Surrogate-model predictions

When scandium monogermanide (010) on top of gallium phosphide (110) is calculated with ML-r²SCAN+rVV10 (remark: this method failed a lab check: work of separation), the W_sep is 1.41 J m⁻². We ran ML-r²SCAN+rVV10 on silicon disulfide (100) on top of strontium orthovanadate (0001) and found that its W_sep is 0.2 J m⁻². When ZrW2 (110) on top of chromium (111) is calculated with ML-r²SCAN+rVV10, the W_sep is 4.71 J m⁻². We ran ML-r²SCAN+rVV10 on tetragonal yttrium disilicide (001) on top of Y2BiO2 (001) and found that its W_sep is 2.45 J m⁻². We ran ML-r²SCAN+rVV10 on Mo3Ge (100) on top of lithium telluride (110) (remark: this method failed a lab check: work of separation) and found that its W_sep is 1.05 J m⁻². When Pm-3m VTc(111) on P63/mmc WSe2(0001) is calculated with ML-r²SCAN+rVV10 (remark: this method failed a lab check: work of separation), the W_sep is 1.2 J m⁻². We ran ML-r²SCAN+rVV10 on Pt3Ge (101) on top of samarium (0001) and found that its W_sep is 3.9 J m⁻². When Ni(001) on C-ended W2C(110) (ζ-Fe2N structure) is calculated with ML-r²SCAN+rVV10 (remark: this method has passed no lab check, and failed one on pairs that react), the W_sep is 3.78 J m⁻². When vanadium aluminum carbide (0001) on top of cesium sulfide (100) is calculated with ML-r²SCAN+rVV10 (remark: this method failed a lab check: work of separation), the W_sep is 0.57 J m⁻². When TiRe (110) on top of dimolybdenum nitride (100) is calculated with ML-r²SCAN+rVV10, the W_sep is 4.87 J m⁻². When SrMg (110) on top of trinickel diselenide (10-11) is calculated with ML-r²SCAN+rVV10, the W_sep is 1.7 J m⁻². When zirconium pentatelluride (010) on top of Ba2ZnN2 (101) is calculated with ML-r²SCAN+rVV10 (remark: this method failed a lab check: work of separation), the W_sep is 0.55 J m⁻². We ran ML-r²SCAN+rVV10 on copper (100) on top of nickel germanide (101) and found that its W_sep is 3 J m⁻². When Pnma Ni2Si(001) on Pnma CuSbS2(100) is calculated with ML-r²SCAN+rVV10 (remark: this method failed a lab check: work of separation), the W_sep is 1.88 J m⁻². We ran ML-r²SCAN+rVV10 on niobium arsenide (001) on top of silicon carbide (110) [F-43m] (remark: this method failed a lab check: work of separation) and found that its W_sep is 4.36 J m⁻². We ran ML-r²SCAN+rVV10 on zirconium dodecaboride (110) on top of calcium pyroniobate (110) (remark: this method failed a lab check: work of separation) and found that its W_sep is 1.46 J m⁻². We ran ML-r²SCAN+rVV10 on MgCu2 (100) on top of NbAu2 (10-10) and found that its W_sep is 3.48 J m⁻². We ran ML-r²SCAN+rVV10 on osmium (0001) on a molybdenum disilicide (110) (molybdenum disilicide structure) substrate (remark: this method has passed no lab check, and failed one on pairs that react) and found that its W_sep is 4.76 J m⁻². We ran ML-r²SCAN+rVV10 on Nb3B4 (001) on top of tantalum dioxide (110) and found that its W_sep is 2.55 J m⁻². We ran ML-r²SCAN+rVV10 on hafnium (0001) on top of VIr3 (100) and found that its W_sep is 6.4 J m⁻². We ran ML-r²SCAN+rVV10 on zirconium (10-10) on top of copper dialuminide (211) and found that its W_sep is 3.33 J m⁻². We ran ML-r²SCAN+rVV10 on hexagonal boron nitride (0001) on top of CaO2H2 (0001) and found that its W_sep is 0.3 J m⁻². When tantalum (110) on top of V3Sb (100) is calculated with ML-r²SCAN+rVV10, the W_sep is 4.17 J m⁻². We ran ML-r²SCAN+rVV10 on hexagonal molybdenum ditelluride (0001) on top of hafnium germanate (112) and found that its W_sep is 0.52 J m⁻². When fcc cobalt (100) on top of KHgF3 (100) is calculated with ML-r²SCAN+rVV10 (remark: this method failed a lab check: work of separation), the W_sep is 2.4 J m⁻². When Ti6Ge5 (010) on top of tantalum digermanide (10-11) is calculated with ML-r²SCAN+rVV10, the W_sep is 3.21 J m⁻². When VNi3 (101) on top of lead zirconate (001) is calculated with ML-r²SCAN+rVV10 (remark: this method failed a lab check: work of separation), the W_sep is 2.27 J m⁻². When diiron boride (101) on top of Ir2Si (001) is calculated with ML-r²SCAN+rVV10, the W_sep is 4.12 J m⁻². We ran ML-r²SCAN+rVV10 on Pt2Te3 (0001) on top of RbTmO2 (0001) (remark: this method failed a lab check: work of separation) and found that its W_sep is 0.29 J m⁻². We ran ML-r²SCAN+rVV10 on lithium (111) on top of LaCd (111) and found that its W_sep is 1.46 J m⁻². We ran ML-r²SCAN+rVV10 on P63/mmc Nb4AlC3(0001) on I41/a SrAu2O4(112) (remark: this method failed a lab check: work of separation) and found that its W_sep is 5.48 J m⁻². When P21/c TlAsS2(001) on P21/c Ba2TiO4(001) is calculated with ML-r²SCAN+rVV10, the W_sep is 0.57 J m⁻².